Estimates, from a fitted model

Columns: ML-estimated elastic constant c33 [GPa]; ML-estimated formation enthalpy [eV/atom]
TbTaBe2O6: 315, -3.32
SnCe2Te4: 90, -1.31
Si3Pt5: 314, -0.64
Ga2LuB2C: 266, -0.40
SnCl: 38.2, -0.78
YAu0.8Fe1.2Co4Ge6: 315, -0.34
OsAs: 345, -0.10
Ge0.15Si2.85N4: 497, -1.19
PbH2O2 (P-3m1, No. 164): 31.9, -1.02
Cu0.9Ni0.1: 204, -0.01
HoTe2Ni2C: 124, -0.51
Sc2P: 168, -1.23
C0.1Ti0.9: 206, -0.27
Eu0.098Mn0.882Mg0.01Ca0.01CO3: 127, -1.91
Fe1.8867V0.0583P0.0329O3: 281, -1.75
Si3GeTe4: 39.0, -0.18
AgS2: 75, -0.09
La0.05Y0.95: 71, -0.07
Ru2HoGe2: 221, -0.67
Na2TmAsWO8: 134, -2.46
AlTe: 50.0, -0.52
CaRb2F4: 75, -3.49
TiSe0.8S1.2: 41.9, -1.37
Ni2Fe2LuC: 263, -0.32
NaEuTl3SbS5: 56, -0.88
Te0.99O0.01: 71, -0.03